Compound, Functional, Density [g/cm³]
amorphous Ge24Si10Se61S5, an ML model of a learned potential, 3.59
amorphous Ge33Si10Se47S10, an ML model of a learned potential, 3.98
amorphous Ta38Si35Al27 oxynitride with 23% N, an ML model of a learned potential, 4.82
amorphous Al77Si21Y2 oxide, an ML model of a learned potential, 2.83
amorphous Sb42La40Y18 oxide, an ML model of a learned potential, 5.29
"a-AlSiScON (18.5 at.% Al, 17.7 at.% Si, 3.1 at.% Sc, 46.8 at.% O and 14 at.% N)", an ML model of a learned potential, 2.81
"a-As–Sb–Se (11 at.% As, 16 at.% Sb and 73 at.% Se)", an ML model of a learned potential, 4.68
"a-Ge–As–Sb–S (11 at.% Ge, 17 at.% As, 18 at.% Sb and 54 at.% S)", an ML model of a learned potential, 3.52
"amorphous strontium silicon tantalum oxide (Si/(Sr+Si+Ta) = 0.3, Ta/(Sr+Si+Ta) = 0.26)", an ML model of a learned potential, 4.91
"a-SiYON (31.4 at.% Si, 3.5 at.% Y, 59.2 at.% O and 5.9 at.% N)", an ML model of a learned potential, 2.56
"a-AlSiON (21.1 at.% Al, 17.3 at.% Si, 52.4 at.% O and 9.2 at.% N)", an ML model of a learned potential, 2.70
amorphous Sb62Sr38 oxide, an ML model of a learned potential, 4.49
"a-SiScLaON (23.6 at.% Si, 13 at.% Sc, 2.8 at.% La, 40.7 at.% O and 20 at.% N)", an ML model of a learned potential, 3.36
amorphous Si10S74Te16, an ML model of a learned potential, 2.68
amorphous Mg55Si45 oxynitride with 36% N, an ML model of a learned potential, 2.82
"a-Ge–Sb–Te–Se (28 at.% Ge, 24 at.% Sb, 9 at.% Te and 39 at.% Se)", an ML model of a learned potential, 5.11